Task: estimate the ML-HSE06 result for a substitutional silicon impurity at the phosphorus site in SrCaMgP2 (#136) (remark: further charges may be stable).
Answer: (0/-1) acceptor level above the valence band 0.8 eV

Task: estimate the ML-r²SCAN with HSE06 band edges result for O vacancy in Ni7MnO8 (Fm-3m) (remark: further charges may be stable).
Answer: (0/-1) acceptor level above the valence band 2.8 eV

Q: What does ML-r²SCAN with HSE06 band edges give for Cl vacancy in ErGaCl4 (C2/c) (remark: further charges may be stable; 4f levels left out)?
A: The (0/-1) acceptor level above the valence band is 2.9 eV.

Task: estimate the ML-r²SCAN with HSE06 band edges result for oxygen on the fluorine site in HgSO3F (#4) (remark: further charges may be stable).
Answer: (0/-1) acceptor level above the valence band 1.5 eV

Q: What does ML-DD-RSH-CAM give for a substitutional lithium impurity at the magnesium site in MgZn2O3 (#44) (remark: further charges may be stable)?
A: The (0/-1) acceptor level above the valence band is 1.9 eV.

Task: estimate the ML-DD-RSH-CAM result for a substitutional nitrogen impurity at the oxygen site in RbNa2BO3 (#59) (remark: further charges may be stable).
Answer: (0/-1) acceptor level above the valence band 5.1 eV

Task: estimate the ML-r²SCAN+rVV10 with HSE06 band edges result for a substitutional iron impurity at the yttrium site in YAgTe2 (#113) (remark: further charges may be stable).
Answer: (0/-1) acceptor level above the valence band 0.3 eV

Q: What does ML-r²SCAN+rVV10 with HSE06 band edges give for Se vacancy in Mg4Zn10Te7Se7 (Imm2) (remark: further charges may be stable)?
A: The (0/-1) acceptor level above the valence band is 2.0 eV.

Q: What does ML-r²SCAN+rVV10 with HSE06 band edges give for S vacancy in PaS2I (Cmcm) (remark: further charges may be stable)?
A: The (0/-1) acceptor level above the valence band is 1.2 eV.

Task: estimate the ML-HSE06 result for N on Se's site in Hg3Se2Cl2 (I213) (remark: further charges may be stable).
Answer: (0/-1) acceptor level above the valence band 1.6 eV

Task: estimate the ML-DD-RSH-CAM result for P vacancy in MgCdSi2P4 (I-4) (remark: further charges may be stable).
Answer: (0/-1) acceptor level above the valence band 1.3 eV

Task: estimate the ML-DD-RSH-CAM result for Li on Hg's site in HgGa4Sb4Te (R3m) (remark: further charges may be stable).
Answer: (0/-1) acceptor level above the valence band 0.0 eV